Predictions of a model fitted to DFT for materials that may not exist (not calculations).

With ML-r²SCAN, we obtain for CoNbTaTi (F-43m, #216) a hydrostatic bulk modulus of 175 GPa.
With ML-r²SCAN, we obtain for Ru2Ni3Cu3Co8 (Imma, #74) a hydrostatic bulk modulus of 206 GPa.
With ML-r2SCAN+U+rVV10, we obtain for PtMo3O8 (R-3m, #166) a hydrostatic bulk modulus of 72 GPa.
With ML-r²SCAN, we obtain for Pd5GaCa4 (P4/mmm, #123) a hydrostatic bulk modulus of 69 GPa.
With ML-r²SCAN, we obtain for Mg3FeZr12 (P4/mmm, #123) a hydrostatic bulk modulus of 83 GPa.
Calculations on Ti4MgS8 (C2/m, #12) with ML-r²SCAN yield a hydrostatic bulk modulus of 47 GPa.
Calculations on C26H22Ge4O10Mg2 (P-1) with ML-r2SCAN+rVV10 yield a hydrostatic bulk modulus of 17 GPa.
With ML-r²SCAN, we obtain for Ga8SnSi7O28 (P1) a hydrostatic bulk modulus of 134 GPa.
Calculations on SnLa5 (C2/m, #12) with ML-r²SCAN yield a hydrostatic bulk modulus of 31 GPa.
Calculations on Rh5Ni2Mn (I4/mmm, #139) with ML-r²SCAN yield a hydrostatic bulk modulus of 224 GPa.
Calculations on GaIn2Mg7 (P3m1, #156) with ML-r²SCAN yield a hydrostatic bulk modulus of 43 GPa.
Calculations on Ba2MnCd2As2O2 (R-3m) with ML-r²SCAN yield a hydrostatic bulk modulus of 64 GPa.
Calculations on CaAsAl2 (P-1, #2) with ML-r²SCAN yield a hydrostatic bulk modulus of 56 GPa.
With ML-r2SCAN+U, we obtain for CsGeP2O7 (P2_1/c, #14) a hydrostatic bulk modulus of 44 GPa.
With ML-r2SCAN+U, we obtain for MnSnB2O6 (R-3, #148) a hydrostatic bulk modulus of 141 GPa.
Calculations on Y2SrO2 (I4/mmm, #139) with ML-r2SCAN+rVV10 yield a hydrostatic bulk modulus of 39 GPa.
With ML-r²SCAN, we obtain for Sr2CuSi5Pt5Rh2 (Ibam, #72) a hydrostatic bulk modulus of 153 GPa.
With ML-r2SCAN+rVV10, we obtain for Sr5BaBi4 (C2/m) a hydrostatic bulk modulus of 26 GPa.
Calculations on Co8SrBaP4 (P4_2/mnm, #136) with ML-r²SCAN yield a hydrostatic bulk modulus of 94 GPa.
Calculations on Zn2MoPd (P4/mmm) with ML-r²SCAN yield a hydrostatic bulk modulus of 170 GPa.
With ML-r²SCAN, we obtain for CuFe6Be2ThSi2 (P4mm, #99) a hydrostatic bulk modulus of 137 GPa.
With ML-r²SCAN, we obtain for Pd3NbTa2ScZr2 (P4mm, #99) a hydrostatic bulk modulus of 151 GPa.
Calculations on CuBiO3 (Cmmm) with ML-r²SCAN yield a hydrostatic bulk modulus of 109 GPa.
With ML-r²SCAN, we obtain for Ga2Ca3B2 (Immm, #71) a hydrostatic bulk modulus of 51 GPa.
Calculations on Sr4MgW (P4/mmm, #123) with ML-r²SCAN yield a hydrostatic bulk modulus of 22 GPa.
With ML-r²SCAN, we obtain for V4CN (C2/m, #12) a hydrostatic bulk modulus of 263 GPa.
Calculations on Co3Ir2Ag (P-3m1) with ML-r²SCAN yield a hydrostatic bulk modulus of 205 GPa.
With ML-r²SCAN, we obtain for PdAuSb4 (P21/c) a hydrostatic bulk modulus of 89 GPa.
With ML-r2SCAN+U+rVV10, we obtain for Mn3Nb2ZnO12 (P-1) a hydrostatic bulk modulus of 134 GPa.
Calculations on CoSrGe2 (Cmcm, #63) with ML-r²SCAN yield a hydrostatic bulk modulus of 69 GPa.
Calculations on Ca3Ba2Si10B10O40 (P3_121, #152) with ML-r²SCAN yield a hydrostatic bulk modulus of 101 GPa.
With ML-r²SCAN, we obtain for LaYCu3 (Cmcm) a hydrostatic bulk modulus of 69 GPa.